A fitted model's guesses for materials that may not exist:

ML-r2SCAN run on Zr4In3C6 (No. 194) (remark: probably metallic, and in good metals electrons carry most of the heat) finished: minimum lattice contribution to the thermal conductivity = 1.29 W/m-K
ML-r2SCAN run on Fe4CoIr8Rh7 (No. 7) (remark: probably metallic, and in good metals electrons carry most of the heat) finished: minimum lattice contribution to the thermal conductivity = 1.13 W/m-K
ML-r2SCAN run on La3WN5 (No. 140) finished: minimum lattice contribution to the thermal conductivity = 0.99 W/m-K
ML-r2SCAN run on Cu7(HAsO4)4(AsO4)2 (No. 2) finished: minimum lattice contribution to the thermal conductivity = 1.16 W/m-K
ML-r2SCAN run on GeTe24Rh15S (P-62m) (remark: probably metallic, and in good metals electrons carry most of the heat) finished: minimum lattice contribution to the thermal conductivity = 0.565 W/m-K
ML-r2SCAN run on La3Pd2Ag4 (No. 148) (remark: probably metallic, and in good metals electrons carry most of the heat) finished: minimum lattice contribution to the thermal conductivity = 0.416 W/m-K
ML-r2SCAN run on Y5Zn (No. 123) (remark: probably metallic, and in good metals electrons carry most of the heat) finished: minimum lattice contribution to the thermal conductivity = 0.519 W/m-K
ML-r2SCAN run on Sc9Co4Ga3 (P4/mmm) (remark: probably metallic, and in good metals electrons carry most of the heat) finished: minimum lattice contribution to the thermal conductivity = 0.97 W/m-K
ML-r2SCAN+U run on Sc5Mn3O16 (No. 8) finished: minimum lattice contribution to the thermal conductivity = 1.67 W/m-K
ML-r2SCAN run on Sr2Pd4GeSi3 (P-4m2) (remark: probably metallic, and in good metals electrons carry most of the heat) finished: minimum lattice contribution to the thermal conductivity = 0.762 W/m-K
ML-r2SCAN run on ScCuZn2Ge (No. 123) (remark: probably metallic, and in good metals electrons carry most of the heat) finished: minimum lattice contribution to the thermal conductivity = 0.94 W/m-K
ML-r2SCAN run on CdBeS2 (No. 115) finished: minimum lattice contribution to the thermal conductivity = 0.88 W/m-K